Q: What does ML-r²SCAN+rVV10 give for Fe2CsSe3 (Cmcm, #63) (remark: without LO-TO splitting)?
A: The highest zone-center phonon frequency is 311 cm⁻¹.

Q: What does ML-r2SCAN give for Ca2ZrO4 (Pnma) (remark: without LO-TO splitting)?
A: The highest zone-center phonon frequency is 721 cm⁻¹.

Task: estimate the ML-r2SCAN result for Ta2Ba2O7 (Cmc2_1, #36) (remark: without LO-TO splitting).
Answer: highest zone-center phonon frequency 867 cm⁻¹

Q: What does ML-r²SCAN+rVV10 give for Ta2Te3S (R-3m, #166) (remark: without LO-TO splitting)?
A: The highest zone-center phonon frequency is 344 cm⁻¹.

Task: estimate the ML-PBE0 result for InBiO3 (R-3) (remark: without LO-TO splitting).
Answer: highest zone-center phonon frequency 611 cm⁻¹

Task: estimate the ML-r²SCAN+rVV10 result for CaSr3HI7 (C2, #5) (remark: without LO-TO splitting).
Answer: highest zone-center phonon frequency 582 cm⁻¹

Q: What does ML-r2SCAN give for Ca5Nb4O15 (P-3m1) (remark: without LO-TO splitting)?
A: The highest zone-center phonon frequency is 886 cm⁻¹.

Task: estimate the ML-r²SCAN+U result for Mn2ZnF6 (P4_2/mnm, #136) (remark: without LO-TO splitting).
Answer: highest zone-center phonon frequency 491 cm⁻¹